Neither calculated nor measured, every value below is a machine-learned model's estimate of what the named method would find. Some random noise has been added.

This section concerns the W(110)/TiC(110) interface with a sheet density of 1.4e15 H atoms per cm² (remark: not checked against measurements), whose work of separation (relaxed, with the impurity staying on whichever surface gives the lower energy) in ML-r²SCAN is 2.6 J m-2.
If ML-r²SCAN is used for Ti-terminated Ti2SC(0001) covered first with 0.58 ML of Zr and then with Cu(111) (remark: not checked against measurements), the resulting relaxed separation work is 3.6 J m-2.
For reference, the ML-r²SCAN+rVV10 relaxed work of separation for the Mo(110)/B-terminated TiB2(0001) junction incorporating 11.1 S atoms per square nanometre (remark: this method has passed no lab check, and failed one on pairs that react) is about 0.4 J m-2.
Applied to the interface between TiAl(101) and CaF2(111) containing 1.2e15 Mn atoms per square centimetre (remark: this method failed a lab check: a work of adhesion's change between two substrates), ML-r²SCAN+rVV10 gives the separation energy per unit area (after relaxation, impurity kept on the side that minimizes the energy) as about 0.8 J m-2.
The relaxed adhesion energy (work per area to split the interface, minimized over which surface keeps the impurity) that ML-r²SCAN+rVV10 assigns to the Al(111)/TaSi2(11-21) junction incorporating Cl at 3.5 atoms per nm² (remark: this method has passed no lab check, and failed one on pairs that react) is 0.9 J m-2.
For Rh(111) in contact with LiTaO3(10-10) across an interface containing 0.50 ML of H (remark: this method failed a lab check: a work of adhesion's change between two substrates), the ML-r²SCAN+rVV10 relaxed work of separation (cost per unit area of detaching the film, with the impurity on the more favourable face) is 0.7 J m-2.
Using ML-r²SCAN+rVV10, we find that the separation energy per unit area (after relaxation, impurity kept on the side that minimizes the energy) for the interface between Sn(100) and Mo2N(100) containing B at a coverage of 0.60 ML (remark: this method has passed no lab check, and failed one on pairs that react) is about 1.43 J m-2.
